Machine-learning estimates, not calculations

Formula  Method  Remark  Work of separation [J/m²]
Co(100) [Fm3̄m] deposited on BaHBr(001) [P4/nmm]  surrogate r2SCAN+rVV10  this method failed a lab check: work of separation  0.5
Sr₂PdO₃(101) [Immm] deposited on TiNb₃O₆(101̄1) [R3̄]  surrogate r2SCAN+rVV10  -  1.2
Ta₂Ni(110) [I4/mcm] deposited on BaAg₅(101̄0) [P6/mmm]  surrogate r2SCAN+rVV10  -  2.9
Pt(110) [Fm3̄m] deposited on ZnO(112̄0) [P6₃mc]  surrogate r2SCAN+rVV10  this method failed a lab check: work of separation  1.9
baddeleyite-type ZrO₂(1̄11)–Ti(0001) interface  surrogate r2SCAN+rVV10  this method failed a lab check: a work of adhesion's change between two substrates  2.6
Pnma NiGe(101) on P42/mnm TiO2(110)  surrogate r2SCAN+rVV10  this method failed a lab check: work of separation  1.1
Cmcm BaZnOS(001) on P-3m1 ZrSe2(0001)  surrogate r2SCAN+rVV10  -  0.4
LiF(100) [Fm3̄m] deposited on Si₃Ge(110) [P4̄m2] [diamond structure (100)]  surrogate r2SCAN+rVV10  -  0.3
MgAl₂C₂(0001) [P3̄m1] deposited on La₄Ti₃O₁₂(0001) [R3̄]  surrogate r2SCAN+rVV10  -  1.7
TiGa₃(112) [I4/mmm] deposited on BiGaO₃(001) [Pcca]  surrogate r2SCAN+rVV10  this method failed a lab check: work of separation  1.5
Ni₃P(101) [I4̄] deposited on Ni₃C(011̄2) [R3̄c]  surrogate r2SCAN+rVV10  -  4
La(0001) [P6₃/mmc] deposited on AlAsO₄(0001) [P3₁21]  surrogate r2SCAN+rVV10  this method failed a lab check: work of separation  3
ZrSi₂(021) [Cmcm] deposited on PtCoO₂(011̄2) [R3̄m]  surrogate r2SCAN+rVV10  -  2.5
Cmc21 Ge2ON2(110) on P2/c GdTaO4(001)  surrogate r2SCAN+rVV10  -  2.1
Sc₅Ge₃(101̄0) [P6₃/mcm] deposited on YSi(001) [Cmcm]  surrogate r2SCAN+rVV10  -  2.1
WB(001) [I4₁/amd] deposited on K₂HgO₂(001) [I4/mmm]  surrogate r2SCAN+rVV10  this method failed a lab check: work of separation  0.5
I41/a CaWO4(001) on R-3c LaAlO3(01-12)  surrogate r2SCAN+rVV10  -  1.4
RuO₂(100)–AgMg(110) interface  surrogate r2SCAN+rVV10  this method has passed no lab check, and failed one on pairs that react  2.5
Ir(001) on Al-ended Nb2AlC(0001) (211 MAX structure)  surrogate r2SCAN+rVV10  this method has passed no lab check, and failed one on pairs that react  5.9
NiAl(110) on Si3N4(0001) (α-silicon nitride structure)  surrogate r2SCAN+rVV10  this method failed its lab check  1.8
ThTe(100) [Pm3̄m] deposited on Ga₂AsP(112) [P4̄m2] [zincblende (110)]  surrogate r2SCAN+rVV10  this method failed a lab check: work of separation  2.6
SrSnO₃(001) [Pnma] deposited on Ga₂AsP(100) [P4̄m2] [zincblende (110)]  surrogate r2SCAN+rVV10  -  1.5
RhTe(101̄0) [P6₃/mmc] deposited on PbI₂(0001) [P6₃mc]  surrogate r2SCAN+rVV10  this method failed a lab check: work of separation  0.2
TbZn(111) [Pm3̄m] deposited on Au(111) [Fm3̄m]  surrogate r2SCAN+rVV10  -  3.1